Estimated by a model fitted to DFT

diamond cubic Si (space group Fd-3m), Ag on Si's site next to interstitial Na by ML-HSE -> binding energy (positive if they attract) (Ag_Si(0) + Na_i(+1) → Ag_Si–Na_i(+1)) 0.37 eV
romarchite (tin(II) oxide), Sn monovacancy complexed with Cd incorporated on the Sn sublattice (VSn–CdSn) by surrogate HSE -> binding energy (positive if they attract) (Cd_Sn(0) + v_Sn(-2) + h⁺ → Cd_Sn–v_Sn(-1)) 0.55 eV
rhombohedral lanthanum aluminum oxide, interstitial Co (Co_i) diffusion, 1+ charge state by surrogate r²SCAN -> migration barrier 2.16 eV
zircon (ZrSiO4), N interstitial defect complexed with Nb incorporated on the Zr sublattice (N_i–Nb_Zr) by ML-predicted HSE -> binding energy (positive if they attract) (Nb_Zr(0) + N_i(-1) → Nb_Zr–N_i(-1)) 0.8 eV